Predictions of a model fitted to DFT for real and hypothetical materials:

Formula	Space group	Method	Remark	Result
monoclinic Ba$_{2}$Al$_{2}$Si$_{3}$	C2/m, no. 12	ML-r²SCAN	-	plasma frequency 2.18 eV
Cu (111)/single-layer MoSi$_{2}$N$_{4}$ junction	-	ML-r2SCAN+rVV10 with HSE06 band edges	this method failed a lab check	Schottky barrier Φ$_{n}$ 0.60 eV
monoclinic AuPd$_{7}$S$_{8}$	P2/m, no. 10	ML-r²SCAN	-	predicted band gap E$_{g}$ 0.00 eV
Ru3Nb on amorphous HfO2 with 2 O/nm² between them	-	ML-r²SCAN	a learned potential made the glass; this method failed a lab check	EWF 4.35 eV